{"compound": "LiI(110)/BiOF(001)", "method": "ML-r2SCAN+rVV10 with HSE06 band edges", "valence band offset (film relative to the substrate) [eV]": 2.26}
{"compound": "P212121 KAs(010) on Pnma Sb2Se3(100)", "method": "ML-r2SCAN+rVV10 with HSE06 band edges", "valence band offset (film relative to the substrate) [eV]": 1.16}
{"compound": "I-42d AgInS2(101) on R-3m YOF(01-12)", "method": "ML-r2SCAN+rVV10 with HSE06 band edges", "valence band offset (film relative to the substrate) [eV]": 2.35}
{"compound": "Fd-3m Lu2Sn2O7(110) on P42/mnm TiO2(101)", "method": "ML-r2SCAN+rVV10 with HSE06 band edges", "valence band offset (film relative to the substrate) [eV]": -0.73}
{"compound": "P63mc InN(10-10) on P21 Te2O5(001), fit 2", "method": "ML-r2SCAN+rVV10 with HSE06 band edges", "valence band offset (film relative to the substrate) [eV]": 1.62}
{"compound": "R-3m Ba2NF(10-14) on I4/mmm Ca4Sb2O(001)", "method": "ML-r2SCAN+rVV10 with HSE06 band edges", "valence band offset (film relative to the substrate) [eV]": -1.06}
{"compound": "RuSi(100)/Pb2OClF(001)", "method": "ML-r2SCAN+rVV10 with HSE06 band edges", "valence band offset (film relative to the substrate) [eV]": 2.33}
{"compound": "Ta2O5(100)/Sr3Ti2O7(001)", "method": "ML-r2SCAN+rVV10 with HSE06 band edges", "valence band offset (film relative to the substrate) [eV]": -0.45}